Output of a DFT surrogate for materials that may not exist

formula, symmetry, method, adsorption energy of H by HSE06 [eV]
(001)-oriented Ca2Sr4Ba3 surface, C2/m, an ML model of the study of adsorption in HSE06 (starting from r2SCAN's structures), -0.77